Compound & Theory & Remark & Modulus of elasticity in tension [GPa] \\
\hline
a-Mo$_{62}$N$_{38}$ & ML-DFT (r2SCAN) & a learned potential made the glass; the modulus is about 15% above a fully relaxed glass's & 220 \\